ML estimates for real and hypothetical materials (not first-principles results).

With ML-r2SCAN, we obtain for a (110)-oriented tetragonal Hf9Mg6N16 surface (P-42m, #111) a surface energy of 1.41 J/m². Calculations on the (001) surface of Ti3O3N2 (P-1) with ML-r2SCAN yield a surface energy of 1.03 J/m². Calculations on the (01-12) surface of Sr3Al4O9 (R-3m) with ML-r2SCAN yield a surface energy of 1.17 J/m². Calculations on a (012)-oriented orthorhombic B2BiCo2Cr surface (Pmn21, #31) with ML-r2SCAN yield a surface energy of 1.33 J/m². Calculations on a (40-41)-oriented rhombohedral CeCr6S8 surface (R-3, #148) with ML-r2SCAN yield a surface energy of 0.67 J/m². Calculations on a (0001) slab of trigonal Cr2Se3 (chromium(III) selenide) (P-31c, #163) with ML-rev-vdW-DF2 yield a surface energy of 0.67 J/m². Calculations on a (101)-oriented triclinic S6Sn5 surface (P-1, #2) with ML-r2SCAN+rVV10 yield a surface energy of 0.27 J/m². Calculations on a (0001)-oriented trigonal As4I2O12Sr3 surface (P-3, #147) with ML-r2SCAN+rVV10 yield a surface energy of 0.13 J/m². Calculations on a (001)-oriented tetragonal Be6Mg4Mn2Se3Te9 surface (P-4m2, #115) with ML-r2SCAN+rVV10 yield a surface energy of 0.71 J/m². With ML-r2SCAN, we obtain for the (11-26) surface of MnBi2AlTe6 (R-3) a surface energy of 0.21 J/m². With ML-r2SCAN, we obtain for the (122) surface of Tb4Ti3O12 (P-1) a surface energy of 1.02 J/m². Calculations on a (20-1)-oriented monoclinic Cd2NaPS4Y2 surface (C2/m, #12) with ML-r2SCAN yield a surface energy of 0.49 J/m². With ML-r2SCAN, we obtain for a (310)-oriented orthorhombic NO2Ta2 surface (C2221, #20) a surface energy of 1.82 J/m². Calculations on a (121)-oriented orthorhombic CuMnS4Sn surface (Imma, #74) with ML-r2SCAN yield a surface energy of 0.46 J/m². With ML-r2SCAN, we obtain for a (11-1)-oriented triclinic CrN9Ta17 surface (P1, #1) a surface energy of 2.94 J/m². With ML-r2SCAN+rVV10, we obtain for a (111)-oriented cubic AgF10Y3 surface (Fm-3m, #225) a surface energy of 0.65 J/m².